Predictions of a model fitted to DFT for real and hypothetical materials (not first-principles results).

[ML-DFT (r2SCAN)] Ag14AlCa2Cu2Mn2 (R-3m): reflectance (550 nm) = 73.3 %
[ML-DFT (r2SCAN)] Zr2Cd2Ag intermetallic (I4/mmm): reflectance (550 nm) = 55.1 %